compound & space group & functional & result \\
\hline
orthorhombic Hf$_2$Ru$_5$SiCo$_2$ & Pmmm, orthorhombic & ML-r2SCAN & lowest plasmon 18.9 eV \\
rhombohedral Li$_3$FeS$_8$ & R$\bar{3}$, rhombohedral & ML-r2SCAN & mean sound speed 4.01 km/s \\